Surrogate-model predictions

| compound | functional | work per unit area to separate the interface into two free surfaces [J m-2] |
|---|---|---|
| Pm-3m Ba3SnO(111) on Pm-3n Nb3Te(111) | ML-estimated r2SCAN+rVV10 | 2.23 |